{"formula": "Li2S (110)/ScAlN2 (010) [wurtzite (10-10)]", "xc": "ML-r2SCAN+rVV10", "shortest distance across [Å]": 1.99}
{"formula": "BaF2 (110)/Sb2Se3 (100)", "xc": "ML-r2SCAN+rVV10", "shortest distance across [Å]": 2.90}
{"formula": "Ti2N (210)/FeS2 (100)", "xc": "ML-r2SCAN+rVV10", "shortest distance across [Å]": 2.25}
{"formula": "K (100)/Ag3NbS4 (100) (P-43m)", "xc": "ML-r2SCAN+rVV10", "shortest distance across [Å]": 2.96}
{"formula": "Pm-3m HfRu(111) on Pnma BiCuS2(100), fit 2", "xc": "ML-r2SCAN+rVV10", "shortest distance across [Å]": 2.33}
{"formula": "SiO2 (100) (P41212)/tetragonal YSi2 (001), coincidence cell 2", "xc": "ML-r2SCAN+rVV10", "shortest distance across [Å]": 1.69}
{"formula": "P212121 BeO2H2(001) on Cmc21 Sr2Nb2O7(010)", "xc": "ML-r2SCAN+rVV10", "shortest distance across [Å]": 1.62}
{"formula": "Li (110)/Sr3Ti2O7 (001), coincidence cell 2", "xc": "ML-r2SCAN+rVV10", "shortest distance across [Å]": 1.82}